| crystal | symmetry | functional | interband contribution to ε2 at 1.5 eV |
|---|---|---|---|
| Hf5TaNb2B6N2 | Cmmm | ML-r2SCAN | 21 |
| intermetallic Nb4Hf3Rh | Pnnm | ML-r2SCAN | 33 |
| intermetallic Ag6Pd5 | C2/m | ML-r2SCAN | 19 |
| MoFe6Ge | R-3 | ML-r2SCAN | 33 |
| Ta4RhSi (tantalum rhodium silicide) | P4/mcc | ML-r2SCAN | 31 |
| LaZn3Pd2PtRh2 | I-4m2 | ML-r2SCAN | 28 |
| intermetallic PdPtZn6 | P4/mmm | ML-r2SCAN | 6 |
| YTh5 | P-3m1 | ML-r2SCAN | 40 |